A fitted model's guesses for real and hypothetical materials (not calculations)

amorphous Sb69S26Te5 by ML-r2SCAN+rVV10 (remark: a learned potential made the glass) -> ρ 5.4 g cm⁻³